Estimates for ideal, clean interfaces

Task: estimate the ML-predicted r²SCAN+rVV10 result for a film of HfB2(0001) (P6/mmm) on TaC(100) (Fm-3m).
Answer: work per unit area to separate the interface into two free surfaces 4.23 J m-2